Within ML-r²SCAN, Zr3Lu in No. 221 is found to have a B/G ratio of 2.10.
Within ML-r²SCAN, luberoite (Pt5Se4) is found to have a B/G ratio of 2.59.